Estimated by a model fitted to DFT

surrogate r²SCAN+rVV10 predicts that P-62m Pd2Ge(11-21) on R-3 La4Ti3O12(01-12) (remark: this method failed a lab check: work of separation) has a work per unit area to separate the interface into two free surfaces of 1.12 J/m^2.
surrogate r²SCAN+rVV10 gives HoRh(110) on ZrTe(10-10) a work per unit area to separate the interface into two free surfaces of 1.55 J/m^2.
surrogate r²SCAN+rVV10 gives YSi(001) on RuAl(100) a work per unit area to separate the interface into two free surfaces of 4.56 J/m^2.
surrogate r²SCAN+rVV10 predicts that P63/mmc Zr3Al3C5(0001) on P63/mmc Mo2GaC(10-10) has a work per unit area to separate the interface into two free surfaces of 2.04 J/m^2.
surrogate r²SCAN+rVV10 predicts that Pm-3m ZrRu(100) on P63/mmc TiSe(10-10) has a work per unit area to separate the interface into two free surfaces of 2.96 J/m^2.
surrogate r²SCAN+rVV10 gives InBi(001) on YSb(100) a work per unit area to separate the interface into two free surfaces of 0.49 J/m^2.
surrogate r²SCAN+rVV10 gives Ti2O(10-10) on CaCO3(0001) (remark: this method failed a lab check: work of separation) a work per unit area to separate the interface into two free surfaces of 1.59 J/m^2.
surrogate r²SCAN+rVV10 predicts that BaCu2O2(001) on AgLaOS(102) has a work per unit area to separate the interface into two free surfaces of 1.34 J/m^2.